However they are worded, all statements below give machine-learned estimates of the named method's results, not calculations or measurements. Some random noise has been added.

Surrogate DFT-r2SCAN puts the dopant segregation energy (positive if the dopant prefers the semiconductor interior to every interface site) for substitutional Te at the interface of Si(001) with an overlayer of RhGe (remark: an idealized interface) at about -1.6 eV.
For the Ru-vacancy pair (Ru_i–Va_Ga) in wurtzite GaN, the surrogate DFT-HSE06 binding energy Eb (positive if bound) for neutral pair from neutral constituents is 8.7 eV.
When substitutional In on the Si site at the buried interface of CoSi (FeSi type)-covered Si(110) (remark: an idealized interface) is treated with surrogate DFT-r2SCAN, the best-site segregation energy (interface minus semiconductor interior) is -1.4 eV.
Based on surrogate DFT-HSE06, the binding energy E$_{b}$ (neutral defects, > 0 is attractive) for vanadium on Si's site next to interstitial Mo in diamond cubic Si (Fd-3m) is estimated at about 1.9 eV.
Checked the surrogate DFT-HSE06 complex binding energy for neutral pair from neutral constituents (isolated defects minus complex) for a nearest-neighbor O$_{i}$–Fe$_{Si}$ pair in zircon (ZrSiO$_4$) and got 1.02 eV.
Estimated film-substrate work of separation (including relaxation, with the impurity remaining on the surface where it is more stable) for the interface between Ti(0001) and NbO(110) (niobium monoxide structure) containing 8.7 atoms/nm² of S (remark: this method has passed no lab check, and failed one on pairs that react) (surrogate r2SCAN+rVV10): 2.3 J m⁻².
Within the surrogate DFT-r2SCAN approximation, the relaxed work of separation for N-terminated TaN(11-21) (ε-TaN structure) coated with NiAl(110), with C at an areal density of 10.0 nm^-2 at the boundary (remark: not checked against measurements) takes the value about 1.99 J m⁻².
Checked the surrogate DFT-r2SCAN energy of segregation (dopant at the optimal interface site minus dopant in the semiconductor) for one In atom in place of a host Si atom at the buried interface of PdGe-covered Si(111) (remark: an idealized interface) and got about -1.73 eV.
We report the surrogate DFT-HSE06 pairing energy for neutral pair from neutral constituents (isolated defects minus complex) for C on Al's site next to Nb on Al's site in rhombohedral LaAlO3 (R-3c) as 0.11 eV.
